{"formula": "ordered ScTa0.75Nb2.25N6", "sg": "C2/c", "xc": "ML-r2SCAN meta-GGA", "static dielectric constant": 116}
{"formula": "Cd2Ca2P2Se", "sg": "R-3m", "case": "(01-18) surface plane, from the bulk band edges", "xc": "ML-r2SCAN meta-GGA", "ionization energy [eV]": 4.3}
{"formula": "face-centered tetragonal In", "case": "dilute solid solution of titanium", "xc": "ML-r2SCAN meta-GGA", "heat of solution from its element [eV]": 0.3}
{"formula": "In3IrGa5", "sg": "Amm2", "xc": "ML-r2SCAN meta-GGA", "plasma frequency [eV]": 4.7}